UScPb₂S₆ (space group P2₁/c) by ML-DFT (r2SCAN) → hole density of states mass 5.2 m_e